| compound | space group | system | functional | remark | result |
|---|---|---|---|---|---|
| ZnHfS₃ | #62 | interstitial H atom (Hᵢ), at the allowed chemical potentials that minimize its formation energy | ML-r2SCAN+rVV10 with HSE06 band edges | further charges may be stable | defect formation energy E^f for a mid-gap Fermi level 1.02 eV |
| AlInSb₂ | #115 | vacant In site (Va_In), at the allowed chemical potentials that minimize its formation energy | ML-r2SCAN+rVV10 with HSE06 band edges | further charges may be stable | defect formation energy E^f for a mid-gap Fermi level 2.03 eV |
| Zn₄CdTe₄Se | #44 | F-for-Se substitution (F_Se), at the allowed chemical potentials that minimize its formation energy | ML-r2SCAN+rVV10 with HSE06 band edges | further charges may be stable | defect formation energy E^f for a mid-gap Fermi level 1.39 eV |
| AsOsSe | #14 | F-for-Se substitution (F_Se), at the allowed chemical potentials that minimize its formation energy | ML-r2SCAN with HSE06 band edges | further charges may be stable | defect formation energy E^f for a mid-gap Fermi level 2.52 eV |
| ErVO4 | I41/a | interstitial Ca | an ML model of the study of a defect (r2SCAN, against HSE06's band edges) | further charges may be stable | ΔE_f of the defect at midgap under optimal growth conditions for its formation 2.68 eV |
| AgYSe₂ | #19 | N-for-Se substitution (N_Se), at the allowed chemical potentials that minimize its formation energy | ML-r2SCAN with HSE06 band edges | further charges may be stable | defect formation energy E^f for a mid-gap Fermi level 1.99 eV |
| Zr₃La₄O₁₂ | #1 | vacant La site (Va_La), at the allowed chemical potentials that minimize its formation energy | ML-r2SCAN with HSE06 band edges | further charges may be stable | defect formation energy E^f for a mid-gap Fermi level 0.73 eV |
| SnZn₂O₄ | #74 | interstitial H atom (Hᵢ) | an ML model of the study of a defect (r2SCAN, against HSE06's band edges) | further charges may be stable | ΔE_f of the defect at midgap under optimal growth conditions for its formation 0.00 eV |
| InCu₂BSe₄ | #82 | Ho-for-In substitution (Ho_In), at the allowed chemical potentials that minimize its formation energy | ML-r2SCAN with HSE06 band edges | further charges may be stable | defect formation energy E^f for a mid-gap Fermi level 1.28 eV |
| Sr5Si3O11 | P-1 | Sr vacancy, in the growth that favours it most | ML-r2SCAN with HSE06 band edges | further charges may be stable | defect formation energy E^f for a mid-gap Fermi level -0.02 eV |
| Bi2Te2O5(TeO3)2 | P21/c | interstitial Bi, in the growth that favours it most | ML-r2SCAN with HSE06 band edges | further charges may be stable | defect formation energy E^f for a mid-gap Fermi level 3.16 eV |
| Ga₃O₇P | #160 | N-for-O substitution (N_O), at the allowed chemical potentials that minimize its formation energy | ML-r2SCAN with HSE06 band edges | further charges may be stable | defect formation energy E^f for a mid-gap Fermi level 2.08 eV |
| TiHfO₄ | #15 | interstitial H atom (Hᵢ) | an ML model of the study of a defect (r2SCAN, against HSE06's band edges, with one trapped carrier's self-interaction removed) | further charges may be stable | ΔE_f of the defect at midgap under optimal growth conditions for its formation 0.41 eV |
| TiBi₂O₅ | #36 | Al-for-Ti substitution (Al_Ti), at the allowed chemical potentials that minimize its formation energy | ML-r2SCAN with HSE06 band edges | further charges may be stable | defect formation energy E^f for a mid-gap Fermi level 0.06 eV |
| HgMg₃Se₄ | #215 | Al-for-Mg substitution (Al_Mg), at the allowed chemical potentials that minimize its formation energy | ML-r2SCAN with HSE06 band edges | further charges may be stable | defect formation energy E^f for a mid-gap Fermi level -0.31 eV |
| SnMgAs₂ | #122 | Cu-for-Sn substitution (Cu_Sn), at the allowed chemical potentials that minimize its formation energy | ML-r2SCAN+rVV10 with HSE06 band edges | further charges may be stable | defect formation energy E^f for a mid-gap Fermi level 2.22 eV |